Neural-network predictions for known or invented materials (not calculations)

Compound & Theory & Remark & Formation energy per atom [eV/atom] \\
\hline
amorphous Si₀.₅₃La₀.₄₂Ti₀.₀₅O₁.₅₁N₀.₁₈₇ & ML-r²SCAN & a learned potential made the glass & -3.09 \\
amorphous Ge₁₄As₈Te₄₃Se₃₅ & ML-r²SCAN+D3 & a learned potential made the glass & 0.00 \\
amorphous Si57Ta25Ru18 oxynitride with 9% N & ML-r²SCAN & a learned potential made the glass & -2.58 \\
amorphous Ge₂₅Te₄₆S₂₉ & ML-r²SCAN+D3 & a learned potential made the glass & -0.07 \\
amorphous Si36Rb7Se57 & ML-r²SCAN+D3 & a learned potential made the glass & -0.47 \\
amorphous Sb₁₆Ge₁₇Se₅₁S₁₆ & ML-r²SCAN+D3 & a learned potential made the glass & -0.19 \\
amorphous Ge₁₄Si₉As₇S₇₀ & ML-r²SCAN+D3 & a learned potential made the glass & -0.29 \\
amorphous Si₀.₉₇Ta₀.₀₃O₁.₃₉₂N₀.₄₁₆ & ML-r²SCAN & a learned potential made the glass & -2.39 \\
amorphous 48SrO–28MgO–24SiO₂ (mol%) & ML-r²SCAN & a learned potential made the glass & -3.08 \\
amorphous Al54Si32Ta14 oxide & ML-r²SCAN & a learned potential made the glass & -3.01 \\
amorphous 80.2SiO₂–13.2Al₂O₃–6.6Ta₂O₅ (mol%) & ML-r²SCAN & a learned potential made the glass & -2.94 \\
amorphous 71.1SiO₂–20.5Ta₂O₅–8.4TiO₂ (mol%) & ML-r²SCAN & a learned potential made the glass & -2.93 \\
amorphous Si₃₃Sb₁₃Se₅₄ & ML-r²SCAN+D3 & a learned potential made the glass & -0.25 \\
amorphous Sb₂₆Si₁₇Te₅₁Se₆ & ML-r²SCAN+D3 & a learned potential made the glass & -0.01 \\
amorphous Ge₄₆Te₅₄ & ML-r²SCAN+D3 & a learned potential made the glass & 0.05 \\
amorphous 65.8SiO₂–25.5Al₂O₃–8.7Y₂O₃ (mol%) & ML-r²SCAN & a learned potential made the glass & -3.10 \\
amorphous Ge₅₁Sb₈Te₃₃Se₈ & ML-r²SCAN+D3 & a learned potential made the glass & 0.04 \\
amorphous Si72Al28 oxynitride with 35% N & ML-r²SCAN & a learned potential made the glass & -2.22 \\
amorphous Ge59S36Se5 & ML-r²SCAN+D3 & a learned potential made the glass & -0.09 \\
amorphous Si₀.₆₇Ta₀.₂Al₀.₁₃O₁.₀₈₂N₀.₆₃₅ & ML-r²SCAN & a learned potential made the glass & -2.14 \\
amorphous 29.2Al₂O₃–25.8Ta₂O₅–33.3SiO₂–11.7La₂O₃ (mol%) & ML-r²SCAN & a learned potential made the glass & -3.14 \\
amorphous 31.6Y₂O₃–51.3SiO₂–17.1BaO (mol%) & ML-r²SCAN & a learned potential made the glass & -3.43 \\
amorphous Si₁₅Sb₅Te₈₀ & ML-r²SCAN+D3 & a learned potential made the glass & 0.07 \\
amorphous Sb₁₉Ge₁₁Ga₁₅S₅₅ & ML-r²SCAN+D3 & a learned potential made the glass & -0.36 \\